Au4Tl3 (I-43d)
functional: ML-r²SCAN
electronic density of states N(EF) with SO coupling: 0.32 per eV per atom

tetragonal CdYMo2O8 (I-4, #82)
functional: ML-r2SCAN+U
hole density-of-states effective mass: 9 m_e